# Values estimated by a neural network for possibly hypothetical materials (not calculations)

ML-DFT-HSE06 gives cubic Tl<sub>3</sub>AgO (space group No. 221) a theoretical density of 10 g/cc. ML-r2SCAN+rVV10 shifted to the HSE06 gap gives Ca4Sb2Te (space group I-42d) a long-wavelength birefringence of 0.024. ML-r2SCAN+U predicts that triclinic Ca<sub>2</sub>CrTa<sub>2</sub>O<sub>8</sub> (space group No. 2) has a mean-field critical temperature of 41 K. ML-DFT-r2SCAN predicts that rhombohedral LaNi<sub>2</sub>Cu (space group No. 166) has a mean imaginary part of the interband dielectric function from 800 to 2500 nm of 33.